Q: What does ML-r2SCAN+rVV10 give for melt-quenched amorphous Ti₂₆Ge₇.₃O₆₆.₇ (remark: a learned potential made the glass)?
A: The per-atom formation energy is -2.94 eV atom⁻¹.

Task: estimate the ML-r²SCAN result for Ca₃Bi₆Te₄Se₈ (space group R3̄).
Answer: shear modulus 17.2 GPa

Task: estimate the ML-r2SCAN+rVV10 with HSE06 band edges result for N incorporated on the Se sublattice (NSe) in ScInSe₂ (scandium indium selenide) (space group R3m) (defect formation energy minimized over growth conditions) (remark: further charges may be stable).
Answer: defect formation energy at mid-gap 0.75 eV

Q: What does ML-r2SCAN+rVV10 give for AlTiNS₂ (space group P3m1)?
A: The predicted E_g is 0.28 eV.

Task: estimate the ML-r2SCAN+rVV10 with HSE06 band edges result for a film of Si (100) (Fd3̄m) on ZnS (110) (F4̄3m).
Answer: ΔE_v (Si relative to ZnS) 1.69 eV

Q: What does ML-r²SCAN give for NiSb₂ on top of InAs (110)?
A: The interfacial energy is 0.75 J/m2.

Task: estimate the ML-HSE06 with spin–orbit coupling result for a Si₀.₉₃₇₅Sn₀.₀₆₂₅/Ge₀.₉₃₇₅Sn₀.₀₆₂₅ heterostructure (substrate: Si(001)) (remark: this method failed a lab check).
Answer: ΔE_c (Ge₀.₉₃₇₅Sn₀.₀₆₂₅ relative to Si₀.₉₃₇₅Sn₀.₀₆₂₅) 0.35 eV

Task: estimate the ML-r2SCAN+rVV10 result for melt-quenched amorphous Hf₁₇.₂Y₁₁.₃La₈O₆₃.₄ (remark: a learned potential made the glass).
Answer: per-atom formation energy -3.77 eV atom⁻¹

Task: estimate the ML-r²SCAN result for intermetallic ReGa₂Sn (space group P4₂/mnm).
Answer: static dielectric constant ε_0 33.7

Task: estimate the ML-r2SCAN+rVV10 result for melt-quenched amorphous Al₂₀.₉Si₁₀.₇Sr₇.₉O₆₀.₆ (remark: a learned potential made the glass).
Answer: mass density 3.12 g/cm³

Q: What does ML-HSE06 on a learned potential's paths give for Ag migration by the vacancy mechanism in Ag2MgGeTe4 (space group I-42m) (charge: 1, path: the easiest)?
A: The migration barrier is 0.66 eV.

Task: estimate the ML model of the study of adsorption in HSE06+D4 (starting from r2SCAN's structures) result for the (11-3) surface of Cs2LiVF6 (space group C2/m).
Answer: energy of adsorption of hydrogen from D4-corrected HSE06 0.11 eV